Estimated by a model fitted to DFT

We ran estimated HSE06 on a nearest-neighbor Ta_Zn–Zn_i pair in ZnO and found that its E_bind (energy released on pairing) for neutral defects is 0.11 eV.
We ran surrogate HSE06 on Al on Hf's site next to Li on Zr's site in HfZrO4 in Pc (an ordered alloy) and found that its E_bind (energy released on pairing) for (Al_Hf–Li_Zr)⁻¹ formed from Al_Hf⁻¹ + Li_Zr⁰ is 1.04 eV.